Estimated by a model fitted to DFT

estimated r2SCAN+rVV10 predicts that V₅Si₃(100) [I4/mcm] grown on CoSi(110) [P2₁3] has a work of separation W_sep of 4.12 J m-2. estimated r2SCAN+rVV10 gives P4132 Nb3Al2C(100) on P6/mmm YB2(10-11) a work of separation W_sep of 3.94 J m-2. estimated r2SCAN+rVV10 gives Sc₅Ge₃(0001) [P6₃/mcm] grown on PtTe(0001) [R3̄m] a work of separation W_sep of 1.84 J m-2. estimated r2SCAN+rVV10 predicts that KZnF₃(100) [Pm3̄m] grown on SnSe₂(0001) [P3̄m1] has a work of separation W_sep of 0.25 J m-2. estimated r2SCAN+rVV10 gives TiGa₃(001) [I4/mmm] grown on NbN(101̄2) [P6̄m2] a work of separation W_sep of 3.41 J m-2. estimated r2SCAN+rVV10 predicts that Im-3m Fe(110) on R-3m KDyS2(10-14) (remark: this method failed a lab check: work of separation) has a work of separation W_sep of 1.6 J m-2. estimated r2SCAN+rVV10 gives the Au(001)/Ti-terminated Ti₂SnC(0001) (211 MAX structure) interface (remark: this method has passed no lab check, and failed one on pairs that react) a work of separation W_sep of 4.34 J m-2. estimated r2SCAN+rVV10 predicts that ZrS(001) [P4/nmm] grown on CsAu(110) [Pm3̄m] (remark: this method failed a lab check: work of separation) has a work of separation W_sep of 0.5 J m-2. estimated r2SCAN+rVV10 gives Fm-3m Pt(100) on P-4m2 AlGaAs2(001) [zincblende (100)] (remark: this method failed a lab check: work of separation) a work of separation W_sep of 2.64 J m-2. estimated r2SCAN+rVV10 gives SiO₂(100) [I4̄2d] grown on ScAlO₃(100) [Pnma] a work of separation W_sep of 3.25 J m-2. estimated r2SCAN+rVV10 predicts that Cmcm YGe(001) on P63/mmc Os(10-10) has a work of separation W_sep of 3.47 J m-2. estimated r2SCAN+rVV10 predicts that ZnSb(010) [Pbca] grown on LaAsTe(001) [Pnma] has a work of separation W_sep of 0.88 J m-2. estimated r2SCAN+rVV10 predicts that BP(110) [F4̄3m] grown on SnSe(100) [Pnma] has a work of separation W_sep of 0.8 J m-2. estimated r2SCAN+rVV10 gives CaTe(100) [Fm3̄m] grown on MgCl₂(0001) [P3̄m1] a work of separation W_sep of 0.17 J m-2. estimated r2SCAN+rVV10 predicts that Pt(111) [Fm3̄m] grown on Na₃As(0001) [P6₃/mmc] (remark: this method failed a lab check: work of separation) has a work of separation W_sep of 1.41 J m-2. estimated r2SCAN+rVV10 predicts that Im-3m Mo(111) on Pmmn RuB2(100) has a work of separation W_sep of 4.56 J m-2. estimated r2SCAN+rVV10 gives LaRh(010) [Cmcm] grown on Co₂MnAl(100) [Fm3̄m] a work of separation W_sep of 3.02 J m-2. estimated r2SCAN+rVV10 predicts that Fm-3m HfN(100) on Pna21 ZnSiN2(010) (remark: this method failed a lab check: work of separation) has a work of separation W_sep of 2.03 J m-2. estimated r2SCAN+rVV10 gives Ba₄Ta₂O₉(0001) [P6₃/m] grown on CaCrO₄(110) [I4₁/amd] a work of separation W_sep of 0.73 J m-2. estimated r2SCAN+rVV10 gives BaZrO₃(110) [Pm3̄m] grown on Ba₃W₂O₉(011̄2) [R3̄c] a work of separation W_sep of 1.32 J m-2. estimated r2SCAN+rVV10 gives Cu₃Au(111) [Pm3̄m] grown on Ti₃O(0001) [P3̄1c] a work of separation W_sep of 4.06 J m-2. estimated r2SCAN+rVV10 gives Al(100) [Fm3̄m] grown on FeB(210) [Pnma] a work of separation W_sep of 2.99 J m-2. estimated r2SCAN+rVV10 gives Sn(110) [I4₁/amd] grown on Nb₅Te₄(110) [I4/m] a work of separation W_sep of 0.82 J m-2. estimated r2SCAN+rVV10 predicts that TaSb₂(201̄) [C2/m] grown on MoO₂(101̄) [P2₁/c] has a work of separation W_sep of 0.88 J m-2. estimated r2SCAN+rVV10 predicts that Bi(0001) [R3̄m] grown on CoPt(001) [P4/mmm] has a work of separation W_sep of 2.26 J m-2. estimated r2SCAN+rVV10 predicts that I41/amd Sn(100) on P63/mmc Zr3Al3C5(0001) has a work of separation W_sep of 1.97 J m-2. estimated r2SCAN+rVV10 predicts that ScB₁₂(111) [Fm3̄m] grown on Ta₂GaC(0001) [P6₃/mmc] has a work of separation W_sep of 7.89 J m-2. estimated r2SCAN+rVV10 gives TaC(100) [Fm3̄m] grown on TiSi₂(111) [Fddd] a work of separation W_sep of 1.63 J m-2. estimated r2SCAN+rVV10 predicts that Nb₃Si₂(100) [P4/mbm] grown on Li(100) [Im3̄m] has a work of separation W_sep of 2.22 J m-2. estimated r2SCAN+rVV10 gives Ga(010) on GeO2(110) (rutile structure) (remark: this method failed a lab check: a work of adhesion's change between two substrates) a work of separation W_sep of 1.51 J m-2. estimated r2SCAN+rVV10 predicts that Ta₃B₂(100) [P4/mbm] grown on TaON(111̄) [P2₁/c] (remark: this method failed a lab check: work of separation) has a work of separation W_sep of 3.58 J m-2. estimated r2SCAN+rVV10 gives Cmcm ZrGe2(010) on Pm-3m ThRh3(110) a work of separation W_sep of 4.1 J m-2.